These calculated values have been blurred a little, so none is exact

Formula; Space group; System; Theory; Remark; Result
c-In2O3; -; F-Hf pair (F_i–Hf_In); approximate HSE06 hybrid DFT; "Hf_In–F_i can rearrange into a lower defect; F_i(+1) can rearrange into a lower defect; F_i can rearrange into a lower defect"; binding energy (positive if they attract) (Fermi level at the host's own trapped hole's level) 0.57 eV
Si-I; -; Cr-Sn pair (Cr_i–Sn_Si); approximate HSE06 hybrid DFT; -; binding energy (positive if they attract) (Fermi level at mid-gap) 0.25 eV
corundum (Al2O3); -; Zn-Cl pair (Zn_Al–Cl_O); approximate HSE06 hybrid DFT; -; binding energy (positive if they attract) (Fermi level at the valence band's top) 0.78 eV
cubic diamond (C); -; Mg-Be pair (Mg_C–Be_C); approximate HSE06 hybrid DFT; -; transition level above valence band (+1/0) 0.48 eV
2H-MoS2; P63/mmc; Ti on Mo's site next to a vacancy of S; approximate HSE06 hybrid DFT; -; binding energy (positive if they attract) (between neutral defects) 0.79 eV
cubic O3Y2; -; Hf-Ge pair (Hf_Y–Ge_Y); approximate HSE06 hybrid DFT; -; binding energy (positive if they attract) (Ge_Y(-1) + Hf_Y(+1) → Ge_Y–Hf_Y(0)) 0.12 eV
Al5O12Y3; Ia-3d, #230; interstitial K (K_i) diffusion, garnet, 1+ charge state; approximate r2SCAN meta-GGA; 1 of the search's elastic bands or relaxations gave no result, which could hide a lower path; migration barrier (in all three dimensions) 1.21 eV
monoclinic HfO2; -; C substituting for O (C_O); approximate HSE06 hybrid DFT; -; transition level above valence band (+1/-2) 3.55 eV
monoclinic Ga2O3; -; Ti-F pair (Ti_Ga–F_O); approximate HSE06 hybrid DFT; -; binding energy (positive if they attract) (between neutral defects) -0.04 eV
CSi; F-43m, #216; interstitial Zr (Zr_i) diffusion, 3C, 4+ charge state; approximate HSE06 hybrid DFT; In r2SCAN a form with the displaced host atom further from the guest, or the host further rearranged, lies up to 0.5 eV below the lowest compact form; migration barrier (in all three dimensions) 2.59 eV
ordered Hf0.5Zr0.5O2; Pc, #7; F-C pair (F_O–C_O), alloy in an ordered configuration; approximate HSE06 hybrid DFT; -; binding energy (positive if they attract) (C_O(+2) + F_O(+1) → C_O–F_O(+3)) 0.3 eV
MgO; Fm-3m, #225; interstitial Cl (Cl_i) diffusion, rock-salt, 1+ charge state; approximate HSE06 hybrid DFT; -; migration barrier (in all three dimensions) 2.29 eV
ZnSe; F-43m; La migration by the interstitial mechanism, zinc-blende, charge +3; approximate r2SCAN meta-GGA; -; migration barrier (in all three dimensions) 0.49 eV
m-O2Zr; -; Ta-La pair (Ta_Zr–La_Zr); approximate HSE06 hybrid DFT; -; binding energy (positive if they attract) (La_Zr(-1) + Ta_Zr(0) → La_Zr–Ta_Zr(-1)) 0.11 eV
wurtzite GaN; P63mc, #186; N-Fe pair (N_i–Fe_Ga); approximate HSE06 hybrid DFT; -; transition level above valence band (0/-1) 2.69 eV
zinc-blende GaAs; F-43m; Ga on As's site next to Zn on Ga's site; approximate HSE06 hybrid DFT; -; transition level above valence band (+1/0) 0.31 eV
h-BN; -; Si-N pair (Si_B–N_B); approximate HSE06 hybrid DFT; -; binding energy (positive if they attract) (N_B(0) + Si_B(+1) → N_B–Si_B(+1)) 0.09 eV
alpha-quartz SiO2; P3221; C on O's site next to interstitial Cu; approximate HSE06 hybrid DFT; -; transition level above valence band (+1/0) 3.21 eV
S2W; P63/mmc, #194; interstitial Ar (Ar_i) diffusion, bulk 2H, neutral charge state; approximate r2SCAN meta-GGA; r2SCAN's barrier changed by -0.38 eV from the smaller supercell to the larger, so it may not be converged in the cell's size; migration barrier (within the (0 0 1) plane) 1.14 eV
GeO2; P42/mnm; Cl migration by the vacancy mechanism, rutile, on O's site, paired with a vacancy of O, charge +1; approximate r2SCAN meta-GGA; -; migration barrier (in all three dimensions) 4.61 eV
GaInO4Zn; P2/m, #10; vacancy-Si pair (V_Ga–Si_Ga), alloy in an ordered configuration; approximate HSE06 hybrid DFT; "Si_Ga–v_Ga can rearrange into a lower defect; v_Ga can rearrange into a lower defect"; binding energy (positive if they attract) (Fermi level at the conduction band's bottom) 1.29 eV
antiferrodistortive O3SrTi; -; Sc-Na pair (Sc_Ti–Na_Sr); approximate HSE06 hybrid DFT; "sensitive to the host's soft mode; the perfect host can distort, which the reference lacks; the host may rearrange around Na_Sr–Sc_Ti(0)"; transition level above valence band (0/-2) 1 eV
TiO2; P42/mnm; Ni migration by the interstitial mechanism, rutile, charge +2, unpaired electrons: 2; approximate r2SCAN meta-GGA; By the program's test, r2SCAN's top is a crossing of two electronic states, and not a smooth saddle; migration barrier (along [0 0 1]) 0.83 eV
Si2Ti; Fddd, #70; migration of the In_Ti–V_Ti pair, C54; approximate r2SCAN meta-GGA; -; migration barrier (along [1 0 1]) 4.27 eV